Calculated results with some random noise added

Q: What does approximate HSE06 give for Ga substituting for Si paired with S substituting for Si in diamond cubic Si [Fd-3m]?
A: The position of the +1/0 level above the VBM is 0.51 eV.

Q: What does approximate HSE06 give for interstitial N in wurtzite GaN?
A: The +3/+2 level relative to the VBM is -0.06 eV.

Q: What does approximate HSE06 give for the nearest-neighbour configuration of the C-on-O substitution and the Mg-on-Al substitution in α-Al2O3?
A: The transition level above valence band (-1/-2) is 5.01 eV.

Task: estimate the approximate HSE06 result for the first-neighbour pair formed by one Ca atom in place of a host Al atom and a single Ge atom replacing Al in wurtzite AlN [P63mc].
Answer: transition level above valence band (0/-2) 5.48 eV